# Predictions of a model fitted to DFT for known or invented materials

the SrZrO3–Ba0.5Pb0.5TiO3 heterointerface on a (001) LaScO3 substrate was studied in an ML model of a dielectric-dependent hybrid + SOC (remark: this method failed a lab check), where its valence-band offset (SrZrO3 minus Ba0.5Pb0.5TiO3) equals -1.34 eV.
the KNbO3–PbSn0.75Ti0.25O3 heterointerface on a (001) KNbO3 substrate was studied in an ML model of a dielectric-dependent hybrid + SOC (remark: this method failed a lab check), where its valence-band offset (KNbO3 minus PbSn0.75Ti0.25O3) equals -0.60 eV.